Estimated by a model fitted to DFT

formula & functional & remark & interfacial work of separation [J/m^2] \\
\hline
cubic Pd (111)/trigonal ZrSe2 (0001) junction & ML-estimated r2SCAN+rVV10 & this method failed a lab check: work of separation & 1.36 \\
hexagonal Ru (0001)/cubic LaNi2 (111) junction & ML-estimated r2SCAN+rVV10 & - & 3.37 \\
hexagonal V2GaC (10-10)/tetragonal MgSiAs2 (101) junction & ML-estimated r2SCAN+rVV10 & this method failed a lab check: work of separation & 1.44 \\
orthorhombic YGe (001)/hexagonal Ru (10-10) junction & ML-estimated r2SCAN+rVV10 & - & 3.38 \\
I4/mmm NbPd3(001) on I4mm BaSrTi2O6(110) [perovskite (100)] & ML-estimated r2SCAN+rVV10 & this method failed a lab check: work of separation & 2.7 \\
hexagonal MoP (10-10)/cubic MgPd (111) junction & ML-estimated r2SCAN+rVV10 & - & 2.78 \\
Fm-3m TbAs(100) on P63/mmc Zr3Al3C5(0001) & ML-estimated r2SCAN+rVV10 & - & 1.56 \\
tetragonal CoPt (001)/orthorhombic Ru2Si (100) junction & ML-estimated r2SCAN+rVV10 & - & 4.32 \\
Fm-3m LaSe(100) on P4132 Ta3Al2C(100) & ML-estimated r2SCAN+rVV10 & - & 1.94 \\
hexagonal Ti2InN (0001)/tetragonal ZnSiAs2 (110) junction & ML-estimated r2SCAN+rVV10 & this method failed a lab check: work of separation & 3.22 \\
Pm-3m MgAg(110) on Fm-3m Mg2Sn(110) & ML-estimated r2SCAN+rVV10 & this method failed a lab check: work of separation & 1.61 \\
cubic Pt (100)/monoclinic ZrTe3 (001) junction & ML-estimated r2SCAN+rVV10 & - & 1.87 \\